At the ML-HSE06 with spin–orbit coupling level, Al0.375Ga0.625As/Si0.34375Ge0.65625 on Si(001) (remark: this method failed a lab check) shows a conduction band offset ΔE_c (positive if lower in Al₀.₃₇₅Ga₀.₆₂₅As) of -0.18 eV.